a-Si-Ta-Al-O (cation ratio Si:Ta:Al = 44:43:13) by ML-r²SCAN+rVV10 (remark: a learned potential made the glass) → tensile modulus 73 GPa
monoclinic Ca<sub>4</sub>SSe<sub>2</sub>Te<sub>3</sub>Zn<sub>2</sub> (space group C2, #5), point defect Co<sub>Zn</sub> by ML-DD-RSH-CAM (remark: further charges may be stable) → (−/0) defect level above the top of the valence band 2.23 eV
NZP-type BaO<sub>24</sub>P<sub>6</sub>Zr<sub>4</sub>, point defect F<sub>O</sub>, growth conditions most conducive to defect formation by ML-r²SCAN with HSE06 band edges (remark: further charges may be stable) → formation energy for E<sub>F</sub> in the middle of the band gap 0.47 eV
SrTcH9 (space group P63/mmc), at 300 K by ML-r2SCAN meta-GGA → isotopically pure lattice thermal conductivity 2.66 W/(m·K)